Learned estimates of DFT results for possibly hypothetical materials (not simulated directly).

Calculations on Si-Se-S glass (35 at.% Se and 25 at.% S, balance Si) with ML-r2SCAN with HSE06's shift (remark: a learned potential made the glass; this method failed a lab check) yield an estimated Tauc gap of 2.58 eV.
Calculations on an YPt2/ZnO(0001) Schottky junction with ML-r2SCAN with HSE06 band edges (remark: this method failed a lab check) yield an n-type SBH of -0.43 eV.